At the ML-r2SCAN+rVV10 level, the (001) surface plane of LaTeCl (Pnma, no. 62) shows a surface energy per unit area of 0.62 J/m^2.
At the ML-r2SCAN meta-GGA level, the (11-3) surface plane of NaTi$_8$O$_6$ (P2/m, no. 10) shows a surface energy per unit area of 1.26 J/m^2.
According to ML-r2SCAN+rVV10, the (11-1) surface plane of Fr$_2$(OH)Cl (P2$_1$/m, no. 11) has a surface energy per unit area of 0.22 J/m^2.
According to ML-r2SCAN meta-GGA, the (112) surface plane of La$_2$GaBi$_4$ (P-4m2, no. 115) has a surface energy per unit area of 0.59 J/m^2.
According to ML-r2SCAN meta-GGA, the (001) surface plane of Y$_2$RuCd (P4/mmm, no. 123) has a surface energy per unit area of 0.98 J/m^2.
At the ML-r2SCAN+rVV10 level, the (100) surface of InGa2Te4 (P-42m) shows a surface energy per unit area of 0.30 J/m^2.
According to ML-r2SCAN meta-GGA, the (211) surface plane of Sc$_6$BiAs (Pm-3, no. 200) has a surface energy per unit area of 1.08 J/m^2.
At the ML-r2SCAN meta-GGA level, the (10-10) surface plane of ThRhGa (P-62m, no. 189) shows a surface energy per unit area of 1.49 J/m^2.
According to ML-r2SCAN meta-GGA, the (210) surface plane of VMn$_2$Co$_3$ (Pm, no. 6) has a surface energy per unit area of 2.46 J/m^2.
According to ML-r2SCAN meta-GGA, the (11-23) surface of Sr2Ru3Al (R-3m) has a surface energy per unit area of 0.98 J/m^2.
At the ML-r2SCAN meta-GGA level, the (010) surface plane of Y$_2$Ag$_2$Se$_3$S (Cm, no. 8) shows a surface energy per unit area of 0.67 J/m^2.
At the ML-r2SCAN meta-GGA level, the (10-10) surface plane of Hf$_2$TiN$_3$ (P-3m1, no. 164) shows a surface energy per unit area of 2.40 J/m^2.
According to ML-r2SCAN meta-GGA, the (10-1) surface of Cu5Sc7Zr2As14 (C2/m) has a surface energy per unit area of 0.80 J/m^2.
According to ML-r2SCAN+U, the (10-10) surface of Sr3CaNi2Mo2O12 (P31) has a surface energy per unit area of 1.08 J/m^2.
At the ML-r2SCAN meta-GGA level, the (100) surface of MgTi4N5 (I4/m) shows a surface energy per unit area of 1.87 J/m^2.
At the ML-r2SCAN meta-GGA level, the (100) surface of CaMg3Cu (Cmmm) shows a surface energy per unit area of 0.80 J/m^2.
At the ML-r2SCAN+rVV10 level, the (101) surface of Ag4Pt2Au3Hf (I4/mmm) shows a surface energy per unit area of 1.56 J/m^2.
At the ML-r2SCAN+rVV10 level, the (01-15) surface of Mg2MnCr3S8 (R-3m) shows a surface energy per unit area of 0.92 J/m^2.
At the ML-r2SCAN meta-GGA level, the (201) surface plane of Si$_2$Te$_5$ (C2/m, no. 12) shows a surface energy per unit area of 0.08 J/m^2.
According to ML-r2SCAN meta-GGA, the (001) surface plane of NaHf$_2$N$_3$ (C2/m, no. 12) has a surface energy per unit area of 1.35 J/m^2.
At the ML-r2SCAN meta-GGA level, the (112) surface plane of MgInAsS (Pmm2, no. 25) shows a surface energy per unit area of 0.60 J/m^2.
According to ML-r2SCAN meta-GGA, the (112) surface plane of Hf$_5$Mn$_5$In$_8$Ni$_4$ (I4/mmm, no. 139) has a surface energy per unit area of 1.39 J/m^2.
According to ML-r2SCAN meta-GGA, the (021) surface of In5Te (Cmmm) has a surface energy per unit area of 0.29 J/m^2.
According to ML-r2SCAN meta-GGA, the (201) surface plane of NaPbBO$_3$ (C2/m, no. 12) has a surface energy per unit area of 0.31 J/m^2.